Estimated by a model fitted to DFT

Task: estimate the surrogate r2SCAN+rVV10 result for Fm-3m ZrN(100) on P63/mmc Tc(0001).
Answer: work of separation 3.19 J/m²

Q: What does surrogate r2SCAN+rVV10 give for Pnma TiSi(001) on R-3m Bi2GeTe4(0001) (remark: this method failed a lab check: work of separation)?
A: The work of separation is 0.83 J/m².

Task: estimate the surrogate r2SCAN+rVV10 result for C2/c LuNbO4(010) on P-3m1 CaZn2P2(0001).
Answer: work of separation 0.6 J/m²

Q: What does surrogate r2SCAN+rVV10 give for P6_3/mmc Ti2InN(0001) deposited on Fm-3m Cs2ZrCl6(111) (remark: this method failed a lab check: work of separation)?
A: The work of separation is 0.53 J/m².

Task: estimate the surrogate r2SCAN+rVV10 result for I4/mcm Zr2Ni(101) deposited on Pnma BaCu2Se2(001) (remark: this method failed a lab check: work of separation).
Answer: work of separation 3.03 J/m²

Q: What does surrogate r2SCAN+rVV10 give for P2_13 CoSi(100) deposited on P6/mmm ScB2(10-11)?
A: The work of separation is 3.16 J/m².

Task: estimate the surrogate r2SCAN+rVV10 result for Au(111) on WO3(010) (remark: this method failed a lab check: a work of adhesion's change between two substrates).
Answer: work of separation 0.38 J/m²

Q: What does surrogate r2SCAN+rVV10 give for Cmcm LaRh(010) on R-3c InBO3(10-14) (remark: this method failed a lab check: work of separation)?
A: The work of separation is 1.47 J/m².

Q: What does surrogate r2SCAN+rVV10 give for Fm-3m ThN(100) deposited on I4/mcm TiSb2(110)?
A: The work of separation is 1.63 J/m².

Task: estimate the surrogate r2SCAN+rVV10 result for P6222 NbGe2(10-10) on P6222 NbSi2(10-10).
Answer: work of separation 4.61 J/m²

Task: estimate the surrogate r2SCAN+rVV10 result for Fm-3m Al(111) deposited on Pm-3m VIr3(111).
Answer: work of separation 5 J/m²

Task: estimate the surrogate r2SCAN+rVV10 result for Fm-3m Al(110) deposited on I4/mmm Hf3Te2(001).
Answer: work of separation 0.44 J/m²

Task: estimate the surrogate r2SCAN+rVV10 result for Fm-3m Au(100) deposited on F-43m ZnS(110) (remark: this method failed a lab check: work of separation).
Answer: work of separation 0.91 J/m²

Task: estimate the surrogate r2SCAN+rVV10 result for Fm-3m Al(100) deposited on Pnma FeB(210).
Answer: work of separation 2.99 J/m²

Task: estimate the surrogate r2SCAN+rVV10 result for RuAl(110) on B-terminated MgB2(10−14) (remark: this method has passed no lab check, and failed one on pairs that react).
Answer: work of separation 2.81 J/m²

Task: estimate the surrogate r2SCAN+rVV10 result for R-3m As(0001) deposited on Fm-3m ZrN(100).
Answer: work of separation 1.25 J/m²

Q: What does surrogate r2SCAN+rVV10 give for R-3 ZnTiO3(0001) deposited on F-43m BN(111)B?
A: The work of separation is 2.68 J/m².

Q: What does surrogate r2SCAN+rVV10 give for Fd-3m LaPt2(110) deposited on Pnma BeAl2O4(010) (remark: this method failed a lab check: work of separation)?
A: The work of separation is 1.73 J/m².

Task: estimate the surrogate r2SCAN+rVV10 result for I4_1/amd Sn(110) deposited on I4/mmm TiAl3(101).
Answer: work of separation 2.26 J/m²

Task: estimate the surrogate r2SCAN+rVV10 result for Pnma PdSi(011) deposited on Fm-3m LiI(111) (remark: this method failed a lab check: work of separation).
Answer: work of separation 0.42 J/m²

Task: estimate the surrogate r2SCAN+rVV10 result for Pnma SrTa2O6(001) on F-43m AgI(110).
Answer: work of separation 0.35 J/m²

Q: What does surrogate r2SCAN+rVV10 give for Pbam Y4C5(110) deposited on P6_3/mmc Zr(10-10)?
A: The work of separation is 2.63 J/m².

Task: estimate the surrogate r2SCAN+rVV10 result for V(110) on V-ended V3Si(001) (A15 structure) (remark: this method has passed no lab check, and failed one on pairs that react).
Answer: work of separation 5.03 J/m²

Q: What does surrogate r2SCAN+rVV10 give for R-3m Ti8C5(0001) on P-3m1 ZrS2(0001) (remark: this method failed a lab check: work of separation)?
A: The work of separation is 2.8 J/m².

Q: What does surrogate r2SCAN+rVV10 give for R-3 ZnSnF6(01-12) on Pnma SrCaGe(001)?
A: The work of separation is 1.74 J/m².

Q: What does surrogate r2SCAN+rVV10 give for Pt(111) on Pd2Si(11−21) (remark: this method has passed no lab check, and failed one on pairs that react)?
A: The work of separation is 3.86 J/m².

Task: estimate the surrogate r2SCAN+rVV10 result for P63/mmc Be(0001) on P42/mnm MnF2(101) (remark: this method failed a lab check: work of separation).
Answer: work of separation 0.92 J/m²

Task: estimate the surrogate r2SCAN+rVV10 result for I-43m Li3NbO4(110) on Fddd Ag2SO4(011).
Answer: work of separation 0.8 J/m²

Task: estimate the surrogate r2SCAN+rVV10 result for F-43m AlSb(110) deposited on Pnma LaAsTe(101).
Answer: work of separation 0.39 J/m²

Task: estimate the surrogate r2SCAN+rVV10 result for Pm-3m LaSn3(110) on P6/mmm NbAu2(10-10).
Answer: work of separation 3.27 J/m²

Task: estimate the surrogate r2SCAN+rVV10 result for I4mm Pb2ZrTiO6(100) [perovskite (110)] on F-43m InP(110).
Answer: work of separation 1.21 J/m²

Task: estimate the surrogate r2SCAN+rVV10 result for P63/mmc Mo2GaC(0001) on I4/mmm NbGa3(112).
Answer: work of separation 4.39 J/m²